Surrogate-model predictions

| Formula | Space group | System | Functional | Remark | Result |
|---|---|---|---|---|---|
| bixbyite In2O3 | - | B on the In site next to a Sn_In substitution | estimated HSE06 | - | complex binding energy for total charge +1 0.07 eV |
| SiC | P63mc | +1 state of Hf(Si) diffusing via V(Si), 4H | estimated r2SCAN | - | activation energy for migration 5.47 eV |
| 2H-WS2 | P63/mmc | nearest-neighbor pair of a vacancy on the sulfur site and beryllium replacing a tungsten atom | ML-HSE06 | - | energy lowering upon pairing, Be_W(-3) + v_S(0) → Be_W–v_S(-3) 0.56 eV |
| crystalline InGaZnO4, with Ga and Zn ordered in rows | - | Al_Zn substitution paired with substitutional La on the Ga sublattice | ML-HSE06 | - | binding energy (positive if they attract) (between neutral defects) 0.1 eV |
| monoclinic ZrO2 | - | Be_Zr-O_i pair | ML-predicted HSE06 | shallow levels aren't counted | E(-2/-4) − E_VBM 2.97 eV |
| alpha-Al2O3 | - | B atom occupying an Al site next to a N_O substitution | estimated HSE06 | shallow levels aren't counted | thermodynamic +1/0 level above the valence band 1.97 eV |
| AlN | P63mc | Sc atom at an interstitial site [+3], wurtzite | surrogate r2SCAN | - | hopping barrier for long-range diffusion 1.7 eV |
| C | Fd-3m | P on C's site next to interstitial H | ML-predicted HSE06 | - | binding energy with pair and constituents neutral 2.38 eV |